# Machine-learning estimates for materials that may not exist

H at an interstitial site (H_i) in Ba2SnAs2 (space group No. 14) was studied in ML-r²SCAN+rVV10 with HSE06 band edges (remark: further charges may be stable), where its transition level above valence band (0/-1) equals 0.46 eV.
A Ni-site vacancy (V_Ni) in NiGa3As2Se2 (space group No. 115) was studied in ML-DD-RSH-CAM (remark: further charges may be stable), where its transition level above valence band (0/-1) equals 0.53 eV.
Within ML-hybrid DFT (HSE06), a Sb-on-O antisite defect (Sb_O) in Sb2O3 (space group No. 2) (remark: further charges may be stable) is found to have a transition level above valence band (0/-1) of 1.86 eV.
O-site N (N_O) in cubic ZrOS was studied in ML-r²SCAN with HSE06 band edges (remark: further charges may be stable), where its transition level above valence band (0/-1) equals 0.70 eV.